# Surrogate-model predictions for materials that may not exist (not first-principles results)

Calculations on triclinic O10P2Sr2U (P-1, #2) with ML-r2SCAN shifted to the HSE06 gap yield an ideal PCE at 0.5 μm absorber thickness (direct transitions only) of 0.0 %.
With ML-r2SCAN shifted to the HSE06 gap, we obtain for tetragonal F5KORb2Sn (I4mm, #107) an ideal PCE at 0.5 μm absorber thickness (direct transitions only) of 0.1 %.
With ML-r2SCAN+rVV10 shifted to the HSE06 gap, we obtain for monoclinic Br6SeSn4 (Cm, #8) an ideal PCE at 0.5 μm absorber thickness (direct transitions only) of 13.5 %.
With ML-r2SCAN shifted to the HSE06 gap, we obtain for Ba3Hf4Si2O15 (I222) an ideal PCE at 0.5 μm absorber thickness (direct transitions only) of 0.0 %.
Calculations on K2AgAl3F12 (P21/c) with ML-r2SCAN shifted to the HSE06 gap yield an ideal PCE at 0.5 μm absorber thickness (direct transitions only) of 0.0 %.
Calculations on V2Te9 (P21212) with ML-r2SCAN+rVV10 shifted to the HSE06 gap yield an ideal PCE at 0.5 μm absorber thickness (direct transitions only) of 27.3 %.
Calculations on BaCaN2 (Pnna) with ML-r2SCAN shifted to the HSE06 gap yield an ideal PCE at 0.5 μm absorber thickness (direct transitions only) of 26.9 %.
Calculations on orthorhombic Cd2Mg3Se8Tl4 (P21212, #18) with ML-r2SCAN+rVV10 shifted to the HSE06 gap yield an ideal PCE at 0.5 μm absorber thickness (direct transitions only) of 20.4 %.
With ML-r2SCAN+rVV10 shifted to the HSE06 gap, we obtain for monoclinic Ce3Cl17Rb3Sr (C2/c, #15) an ideal PCE at 0.5 μm absorber thickness (direct transitions only) of 4.9 %.
Calculations on trigonal S2Se2TcW (P3m1, #156) with ML-r2SCAN+rVV10 shifted to the HSE06 gap yield an ideal PCE at 0.5 μm absorber thickness (direct transitions only) of 14.1 %.
With ML-r2SCAN+rVV10 shifted to the HSE06 gap, we obtain for monoclinic CaPa2Pb5Se11 (C2/m, #12) an ideal PCE at 0.5 μm absorber thickness (direct transitions only) of 13.8 %.
With ML-r2SCAN+rVV10 shifted to the HSE06 gap, we obtain for orthorhombic Cl2FK3 (Immm, #71) an ideal PCE at 0.5 μm absorber thickness (direct transitions only) of 0.0 %.
Calculations on Cs2PdBr4F2 (I4/mmm) with ML-r2SCAN+rVV10 shifted to the HSE06 gap yield an ideal PCE at 0.5 μm absorber thickness (direct transitions only) of 10.9 %.
Calculations on rhombohedral KSeSmTe (R3m, #160) with ML-r2SCAN+rVV10 shifted to the HSE06 gap yield an ideal PCE at 0.5 μm absorber thickness (direct transitions only) of 4.2 %.
Calculations on orthorhombic CsF2Tl (Pmc21, #26) with ML-r2SCAN shifted to the HSE06 gap yield an ideal PCE at 0.5 μm absorber thickness (direct transitions only) of 0.1 %.
Calculations on C6H10CuN2O8 (C2/c) with ML-r2SCAN+U+rVV10 shifted to the HSE06 gap yield an ideal PCE at 0.5 μm absorber thickness (direct transitions only) of 0.1 %.
Calculations on triclinic CdI6Mn2 (P1, #1) with ML-r2SCAN+U+rVV10 shifted to the HSE06 gap yield an ideal PCE at 0.5 μm absorber thickness (direct transitions only) of 0.8 %.
With ML-r2SCAN shifted to the HSE06 gap, we obtain for BaSrIn2Se5 (P21/c) an ideal PCE at 0.5 μm absorber thickness (direct transitions only) of 15.9 %.
With ML-r2SCAN+U shifted to the HSE06 gap, we obtain for trigonal F13Hf3Mg2Mn (P312, #149) an ideal PCE at 0.5 μm absorber thickness (direct transitions only) of 2.7 %.
With ML-r2SCAN+rVV10 shifted to the HSE06 gap, we obtain for monoclinic INb2Te6 (P21/c, #14) an ideal PCE at 0.5 μm absorber thickness (direct transitions only) of 21.3 %.
With ML-r2SCAN+U shifted to the HSE06 gap, we obtain for cubic CaCrO6Sr2 (Fm-3m, #225) an ideal PCE at 0.5 μm absorber thickness (direct transitions only) of 22.5 %.
Calculations on triclinic sodium diselenide (P-1, #2) with ML-r2SCAN shifted to the HSE06 gap yield an ideal PCE at 0.5 μm absorber thickness (direct transitions only) of 22.6 %.
Calculations on Ba2NdTaO6 (C2/m) with ML-r2SCAN shifted to the HSE06 gap yield an ideal PCE at 0.5 μm absorber thickness (direct transitions only) of 0.0 %.
Calculations on orthorhombic Mg39O40Pb (Fmmm, #69) with ML-r2SCAN shifted to the HSE06 gap yield an ideal PCE at 0.5 μm absorber thickness (direct transitions only) of 0.0 %.